| compound | space group | theory | result |
|---|---|---|---|
| orthorhombic Ga1 Ir2 | Pnma | ML-r²SCAN | mean linear thermal expansion at 300 K 8.4 ppm/K |
| rhombohedral ordered Na0.125Li1.875O | R3m | ML-r2SCAN, quasi-harmonic to first order | mean linear thermal expansion at 300 K by r2SCAN 20.8 10⁻⁶/K |
| Br6ZnGa | P-6m2 | ML-r2SCAN, quasi-harmonic to first order | mean linear thermal expansion at 300 K by r2SCAN 26.0 10⁻⁶/K |
| orthorhombic O6 Sr1 Zn1 Zr2 | Pmc21 | ML-r2SCAN, quasi-harmonic to first order | mean linear thermal expansion at 300 K by r2SCAN 8.3 10⁻⁶/K |